Estimates, from a fitted model

compound | ML-estimated Poisson's ratio
As2 C3 Hf2 Ti3: 0.23
Hf2 S1 Sb1: 0.29
Cl10 Pb3: 0.31
Gd2 O7 Rh2 Sr1 (space group I4/mmm): 0.30
Ba2.98Y0.02Sb2: 0.28
Al1 B2 Mo2: 0.22
Cd0.95Ca0.05O: 0.35
N1 Se3: 0.28
Er3Fe5O12: 0.29
Eu1 La3 Nb4 O16: 0.32
Si1 Sn1 Ti2: 0.27
Ba0.92Ni4Sb3.7Sn8.3: 0.28
HgTe0.2O0.8: 0.38
CeAs0.25FeP0.75O: 0.26
F2: 0.27
DyTi3C: 0.26
Sm0.97Gd0.03: 0.27
Al2 B4 S9: 0.26
Mo1 O6 Sr3: 0.30